Surrogate-model predictions

When a film of AgMg (110) on corundum-type Al2O3 (11−20) is calculated with ML-estimated r²SCAN+rVV10 (remark: this method failed a lab check: a work of adhesion's change between two substrates), the interfacial work of separation is 1.08 J/m2.